ML-r2SCAN+U gives In2FeNb6Cl18 (space group R-3) a shear modulus of elasticity of 14.9 GPa.
ML-r²SCAN gives a (100)-oriented NaNNb2O6 surface (space group P4_2/nmc, tetragonal) an IP of 6.04 eV.